Estimates, from a fitted model

Columns: ML-estimated elastic stiffness c_11 [GPa]; ML-estimated Debye temperature [K]
P7Pt | 185, 445
AlVAu | 219, 310
Al4Cd3Te9 | 47.2, 188
PbMg0.7Nb0.3O3 | 174, 358
YbB0.24P2.76 | 153, 334
Nd0.6Pr0.4 | 52, 154
Se54Mn23Ga23 | 88, 209
PdNiO2 | 259, 398
Nb0.1Mo0.9 | 456, 440
Ce0.54Ho0.46 | 42.1, 141
LuCo2B2C | 319, 423
Ti0.67Mo0.33 | 203, 317
Rb3NiH5 [I4/mcm] | 27.3, 204
Ag0.9Au0.1 | 138, 221
SmSb12Ru4 | 175, 262
Ni2Ge [P6_3/mmc] | 245, 338